Surrogate-model predictions

1. ZnSe (space group F-43m), migration of interstitial Ru, zinc-blende, charge 0: ML-predicted r2SCAN migration barrier 0.88 eV